At the ML-r²SCAN+rVV10 level, a NaCe4S5(231) slab [I4/m, No. 87] shows a work function φ of 2.3 eV.
According to ML-r²SCAN+rVV10, a-Ga0.21As0.1Sb0.15Te0.54 (remark: a learned potential made the glass) has a formation energy of -0.1 eV per atom.
At the ML-HSE06+SOC level, the junction between Zn0.5Hg0.5S and Al0.125Ga0.875As0.8125Sb0.1875, coherently strained to (110)-oriented GaAs (remark: this method failed a lab check) shows a valence band discontinuity ΔE_v (positive if higher in Hg0.5Zn0.5S) of -1.2 eV.
At the ML-r2SCAN meta-GGA level, Al4Si3Pt11Rh2 [I4/mmm] shows an enthalpy of formation of -0.9 eV per atom.
According to ML-r²SCAN+rVV10, an Y4Zr8PN7(150) slab [Cmmm, No. 65] has a work function φ of 3.1 eV.
At the ML-r²SCAN+rVV10 with HSE06 band edges level, Cmc21 ZrGeTe4(010) on F-43m AlAs(100) shows a valence band discontinuity ΔE_v (positive if higher in ZrGeTe4) of 0.5 eV.
According to ML-r2SCAN meta-GGA, huntite-type EuAl3(BO3)4 has an ion-clamped dielectric constant of 3.6.
At the ML-r²SCAN+U, with HSE06's ε∞ level, MnV4O5 [R-3m, No. 166] shows an ε_s of 13.
According to ML-DD-RSH-CAM, a Li_Ca center in CaGa2AlON3 [P3m1, No. 156] (remark: further charges may be stable) has an ε(0/-) − E_v of 1.2 eV.
According to ML-r2SCAN meta-GGA, the CrSi–a-Al2O3 interface (remark: a learned potential made the glass; this method failed a lab check) has an effective metal work function of 4.2 eV.
At the ML-r2SCAN meta-GGA level, FeAgF3 [C2/m] shows a modulus of rigidity (G) of 15 GPa.
According to ML-r2SCAN meta-GGA, a K2Pb2Ti2O7(0001) slab [P-3, No. 147] has an ionization potential (IP) of 4.9 eV.
According to ML-r²SCAN+rVV10 with HSE06 band edges, Al on Zn's site in Zn2GeS4 [Pm] (remark: further charges may be stable) has an ε(+/0) − E_v of 2.2 eV.
According to ML-r²SCAN+U+rVV10, Al4H20Cl4CuN2O4 [P-1] has an effective hole mass of 18 mₑ.
At the ML-r2SCAN meta-GGA level, a Tb2Ni2Si(201) slab [P4/mbm, No. 127] shows an energy of oxygen adsorption with the regularized-restored SCAN (r²SCAN) functional of -2.2 eV.
According to ML-r2SCAN meta-GGA, the (0001) surface of EuCuO2 [R-3m] has a work function φ of 4.3 eV.